Machine-learning estimates, not calculations

- 4H-SiC (space group P63mc), one In atom in place of a host Si atom and Mn substituting for Si on neighbouring sites: estimated HSE06 defect-pair binding energy for In_Si(-1) + Mn_Si(0) → In_Si–Mn_Si(-1) 0.13 eV
- α-Al2O3, Be on Al's site next to interstitial H: estimated HSE06 (remark: shallow levels aren't counted) E(+1/0) − E_VBM 0.63 eV